Estimates for ideal, clean interfaces

With surrogate r²SCAN+rVV10, we obtain for tetragonal Ir3Si(110) on top of hexagonal NbSi2(0001) a work of separation of 5.6 J/m².

Calculations on hexagonal ZrB2(10-11) on top of hexagonal MoS2(0001) with surrogate r²SCAN+rVV10 (remark: this method failed a lab check: work of separation) yield a work of separation of 0.8 J/m².

Calculations on Ti(0001) on Ta-ended Ta2N(0001) (ε-Fe2N structure) with surrogate r²SCAN+rVV10 (remark: this method has passed no lab check, and failed one on pairs that react) yield a work of separation of 5.1 J/m².

With surrogate r²SCAN+rVV10, we obtain for P63/mmc Ru(0001) on Fd-3m ZnAl2S4(110) (remark: this method failed a lab check: work of separation) a work of separation of 1.8 J/m².

With surrogate r²SCAN+rVV10, we obtain for P42/mnm TaO2(110) on P63/mmc Li3P(0001) (remark: this method failed a lab check: work of separation) a work of separation of 1.4 J/m².

Calculations on orthorhombic TiGe2(111) on top of orthorhombic LaInO3(001) with surrogate r²SCAN+rVV10 (remark: this method failed a lab check: work of separation) yield a work of separation of 1.4 J/m².

With surrogate r²SCAN+rVV10, we obtain for orthorhombic TiGe2(111) on top of tetragonal PbClF(001) (remark: this method failed a lab check: work of separation) a work of separation of 0.3 J/m².

With surrogate r²SCAN+rVV10, we obtain for Fm-3m Rb2Se(111) on R-3m Sb2Te3(0001) a work of separation of 0.2 J/m².

Calculations on Pmmn RuB2(001) on R-3m BaGeF6(01-12) with surrogate r²SCAN+rVV10 (remark: this method failed a lab check: work of separation) yield a work of separation of 0.9 J/m².

Calculations on 6H SiC(0001)A on top of hexagonal LiO(0001) with surrogate r²SCAN+rVV10 yield a work of separation of 5 J/m².

With surrogate r²SCAN+rVV10, we obtain for Pt(001) on top of RhSi(001) (remark: this method has passed no lab check, and failed one on pairs that react) a work of separation of 3.7 J/m².

Calculations on tetragonal TiGa3(001) on top of hexagonal MoC(10-10) with surrogate r²SCAN+rVV10 yield a work of separation of 4.1 J/m².